The following values are all machine-learning estimates of the named functional's results, rather than calculations or measurements. Some random noise has been added.

Note that the ML-r2SCAN interfacial dopant segregation energy for the ScNi2/Ge(110) interface with interstitial Pt (remark: an idealized interface) is about -2.63 eV.
With exchange and correlation described by ML-HSE06, the defect-pair binding energy (all species neutral, positive for attraction) for the 1NN complex of the P_In substitutional defect with substitutional O on the As site in InGaAs2 is about 1.1 eV.
Method: ML-r2SCAN; property: relaxed work of separation (impurity left on the energetically preferred surface); structure: the Au(111)/Ti-ended aluminium diboride-type TiB2(0001) stack with 1.8 atoms/nm² of Zr between the layers (remark: not checked against measurements); value: about 3.9 J/m2.
For the Cu(111)/ZrO2-ended cubic perovskite-type BaZrO3(001) junction incorporating O at a dose of 1.9e14 cm^-2 (remark: this method failed a lab check: a work of adhesion's change between two substrates), the interfacial work of separation (both surfaces relaxed, impurity retained by the one that binds it more strongly) at the ML-r2SCAN+rVV10 level of theory is 1.25 J/m².
System: the V_As defect directly beside W at an interstitial site in zinc-blende BAs; functional: ML-HSE06; pairing energy (isolated neutral defects minus neutral pair, positive if bound): 4.37 eV.
Entry for a film of TiN(001) on Si-ended V3Si(111) (A15 structure) with H impurities at 1.1e15 cm⁻² at the interface (remark: not checked against measurements): ML-r2SCAN work of adhesion (energy per area to part the interface into relaxed surfaces, leaving the impurity where the energy is lower) = 0.9 J/m².
For the TiAl(101)/TaN-ended Ta2N(11-21) (ε-Fe2N structure) interface after the addition of Si at a coverage of 0.56 ML (remark: this method has passed no lab check, and failed one on pairs that react), the work of adhesion (energy per area to part the interface into relaxed surfaces, leaving the impurity where the energy is lower) expected from ML-r2SCAN+rVV10 is about 3.0 J/m².
For the work of separation (relaxed separated slabs minus the joined interface, per unit area, with the impurity on its preferred side) of Ti-ended Ti2SnC(0001) (211 MAX structure) covered first with 0.40 ML of S and then with TiAl(101) (remark: this method has passed no lab check, and failed one on pairs that react), ML-r2SCAN+rVV10 yields about 2.0 J/m2.
